ML estimates for materials that may not exist (not calculations)

ML-DFT-r2SCAN predicts that FeTeS(100) (Pbca) has an ionization potential of 4.8 eV. ML-DFT-r2SCAN gives crystalline MoRuN2 on amorphous Al2O3 with 2 O/nm² between them (remark: a learned potential made the glass; this method failed a lab check) an effective work function of 4.7 eV. ML-r²SCAN+rVV10 gives Pd(111) on Ca-ended CaZrO3(010) (orthorhombic perovskite structure) (remark: this method failed a lab check) a work of separation of 1.3 J/m². ML-DFT-r2SCAN predicts that Tm5Si3Ge(20-1) (C2/m) has a work function of 3.2 eV.